Estimates, from a fitted model

# ML-estimated high-frequency dielectric constant; ML-estimated modulus of rigidity [gigapascals]; ML-estimated incompressibility [GPa]; ML-estimated enthalpy of formation from the elements [eV/at.]
WSrC₈Se₃N₁₀ is 3.26 6.6 12 0.18
BiSbOS2 (R-3m) is 15.1 27.8 57 -0.70
HgZn₂Ba₄F₁₄ is 2.31 25.7 62 -3.37
Mg(NH₃)₂Cl₂ (diamminemagnesium chloride) is 2.56 13.9 23 -0.87
Al₂Br₀.₁₂I₂.₈₈ is 4.66 6.4 12 -0.67
Na4Ni6.86Co0.14P6O24 is 2.88 56 100 -2.16
AsCl₅ (arsenic(V) chloride) is 3.38 4.42 7.6 -0.59
Zr0.8Y0.2O1.9 is 4.54 87 170 -3.81
Cd₃CaTi₄O₁₂ is 5.5 87 190 -2.77
PS₂ is 5.1 8.8 13 -0.31
Mg₀.₀₅Cd₀.₉₅S is 5.1 17.1 61 -0.82
Y₂La₂SrO₇ is 4.03 63 120 -3.72
Y₃Li₄F₁₃ is 2.13 36.2 78 -3.97
Zr₃Cs₆As₇Cl₂₁ is 3.69 7.2 13 -1.64
VLuF₃ is 3.00 42.9 100 -3.37
CrGdS₃ is 10.4 51 100 -1.61